Crystal, Symmetry, Functional, Result
triclinic Cu2O8Os3, P1, ML-PBEsol+U, electronic permittivity 15
triclinic Cu2O7Ta2, P-1, ML-DFT-HSE06, electronic permittivity 4.2
tetragonal B7H2Li14O25Rb7S, P-4m2, ML-DFT-HSE06, electronic permittivity 2.4
trigonal MnSe5Zn4, P3m1, ML-DFT-HSE06, electronic permittivity 5.9
cubic BaO3Tc, Pm-3m, ML-DFT-HSE06, electronic permittivity 6.3
hexagonal AlMnS7Sc3, P6_3, ML-r2SCAN and HSE06, electronic permittivity 6.7
monoclinic Cu2La2Ni5O13, C2/c, ML-DFT-HSE06, electronic permittivity 6.7
triclinic AlCdGaS3Te, P1, ML-r2SCAN and r2SCAN+rVV10, electronic permittivity 5.7
monoclinic Ge3InNa7Se4Te6, P2_1/m, ML-DFT-HSE06, electronic permittivity 6.0
monoclinic Cl12HgMn5, C2/m, ML-r2SCAN+U+rVV10 and HSE06, electronic permittivity 3.3
monoclinic Lu2O5Si, C2/c, ML-DFT-HSE06, electronic permittivity 3.1
trigonal O6SSnSr, P312, ML-DFT-HSE06, electronic permittivity 3.0
monoclinic NiO6Sc2Ti, P2_1/c, "ML-HSE06, on the structure from r2SCAN+U", electronic permittivity in HSE06 4.9
trigonal AlO6PrTe, P-31c, ML-DFT-HSE06, electronic permittivity 3.4
triclinic C15H9I2N, P-1, ML-r2SCANh, electronic permittivity 3.4
monoclinic GeO2S6Ti3, Pc, ML-DFT-r2SCAN, electronic permittivity 9
orthorhombic CuOScSe2Sr, Cmcm, ML-r2SCAN and r2SCAN+rVV10, electronic permittivity 7.1
orthorhombic Ba2Se3Zn, Pnma, ML-r2SCAN and r2SCAN+rVV10, electronic permittivity 5.6
monoclinic CdC4Br2H4Cl2, C2/m, ML-r2SCAN and r2SCAN+rVV10, electronic permittivity 3.2
Ca2Mg5CdNiSe9, I-42d, ML-r2SCAN and r2SCAN+rVV10, electronic permittivity 4.9
hexagonal Mg13S6Se7, P6_3, ML-DFT-HSE06, electronic permittivity 4.2
triclinic Au2MgS2, P-1, ML-DFT-r2SCAN, electronic permittivity 7.3
monoclinic Al2Ca2O7Si, P2_1, ML-DFT-r2SCAN, electronic permittivity 2.8
Ba3ClF5, P4/nmm, ML-DFT-r2SCAN, electronic permittivity by r2SCAN 2.5